Surrogate-model predictions

Mo₂N(100) (I4₁/amd)/Pd(100) (Fm3̄m) junction; surrogate r²SCAN+rVV10; work of separation 3.79 J/m²
AgAlTe₂(103) (I4̄2d)/MoS₂(0001) (R3m) junction; surrogate r²SCAN+rVV10; work of separation 0.21 J/m²
Fe(110) (Im3̄m)/Nb(110) (Im3̄m) junction; surrogate r²SCAN+rVV10; work of separation 5.04 J/m²
Ta₃AlC₂(0001) (P6₃/mmc)/Ti₂InN(0001) (P6₃/mmc) junction; surrogate r²SCAN+rVV10; work of separation 5.85 J/m²
Co₂MnAl(110) (Fm3̄m)/YGa₂(101̄1) (P6/mmm) junction; surrogate r²SCAN+rVV10; work of separation 2.88 J/m²
Ge(111) (Fd3̄m)/CdS(0001)A (P6₃mc) junction; surrogate r²SCAN+rVV10; work of separation 1.21 J/m²
Ti₂N(110) (P4₂/mnm)/Nb₂GaC(0001) (P6₃/mmc) junction; surrogate r²SCAN+rVV10; work of separation 3.93 J/m²
P6/mmm YCu5(10-10) on P63/mmc AlTi4N3(0001); surrogate r²SCAN+rVV10; work of separation 3.64 J/m²
Sb(0001) (R3̄m)/InAs(110) (F4̄3m) junction; surrogate r²SCAN+rVV10 (remark: this method failed a lab check: work of separation); work of separation 0.28 J/m²
Ru(101̄0) (P6₃/mmc)/Sb₂Te(0001) (P3̄m1) junction; surrogate r²SCAN+rVV10; work of separation 2.71 J/m²
CaPtO₃(011) (Cmcm)/Mg₂SiO₄(100) (Pnma) junction; surrogate r²SCAN+rVV10; work of separation 1.32 J/m²
Fd-3m MgAl2O4(110) on Fm-3m SrF2(110); surrogate r²SCAN+rVV10; work of separation 1.09 J/m²
Co₂MnGe(110) (Fm3̄m)/Fe₃Si(110) (Fm3̄m) junction; surrogate r²SCAN+rVV10; work of separation 5.03 J/m²
Pt₂B(0001) (P6₃/mmc)/SrZnO₂(001) (Pnma) junction; surrogate r²SCAN+rVV10 (remark: this method failed a lab check: work of separation); work of separation 1.69 J/m²
NiSb₂(101) (Pnnm)/K(110) (Im3̄m) junction; surrogate r²SCAN+rVV10; work of separation 1.09 J/m²
LaAlO₃(011̄2) (R3̄c)/CdO(100) (Fm3̄m) junction; surrogate r²SCAN+rVV10; work of separation 0.93 J/m²
FePt(100) (P4/mmm)/Zr₅Al₃C(101̄0) (P6₃/mcm) junction; surrogate r²SCAN+rVV10; work of separation 4.18 J/m²
P4/mmm NbIr(100) on P42/mnm CrO2(100); surrogate r²SCAN+rVV10; work of separation 3.9 J/m²
BaAg₂(011) (Imma)/NbGa₃(101) (I4/mmm) junction; surrogate r²SCAN+rVV10; work of separation 1.67 J/m²
P63/mcm Nb5N6(10-12) on P63/mmc Ti3Al(0001); surrogate r²SCAN+rVV10; work of separation 4.03 J/m²
AlSb(100) (F4̄3m)/InGaSb₂(001) (P4̄m2) [zincblende (100)] junction; surrogate r²SCAN+rVV10; work of separation 2.04 J/m²
YH₂(111) (Fm3̄m)/YCu₅(0001) (P6/mmm) junction; surrogate r²SCAN+rVV10; work of separation 1.95 J/m²
FeSi(110) (P2₁3)/TaRuSb(110) (F4̄3m) junction; surrogate r²SCAN+rVV10; work of separation 4.36 J/m²
CaCrO₄(100) (I4₁/amd)/GeTe(110) (Fm3̄m) junction; surrogate r²SCAN+rVV10; work of separation 0.45 J/m²
ZrN(100) (Fm3̄m)/Nb₂₁S₈(100) (I4/m) junction; surrogate r²SCAN+rVV10; work of separation 2.98 J/m²
ScRh₃(110) (Pm3̄m)/Sn(100) (I4₁/amd) junction; surrogate r²SCAN+rVV10; work of separation 3.56 J/m²
V₃Sb(100) (Pm3̄n)/Sc₃InN(100) (Pm3̄m) junction; surrogate r²SCAN+rVV10; work of separation 2.8 J/m²
MoB₂(011̄2) (R3̄m)/MnIr(110) (P4/mmm) junction; surrogate r²SCAN+rVV10; work of separation 4.08 J/m²
CuAlSe₂(101) (I4̄2d)/BaTiO₃(110) (P4mm) junction; surrogate r²SCAN+rVV10; work of separation 1.25 J/m²
Fm-3m Al(110) on Aem2 Bi2TeO5(100); surrogate r²SCAN+rVV10 (remark: this method failed a lab check: work of separation); work of separation 1.06 J/m²
P63mc CdS(0001)A on Fm-3m LiI(111); surrogate r²SCAN+rVV10; work of separation 0.87 J/m²
I4/mmm WSi2(001) on Pmn21 Cu2HgSiS4(110); surrogate r²SCAN+rVV10 (remark: this method failed a lab check: work of separation); work of separation 1.28 J/m²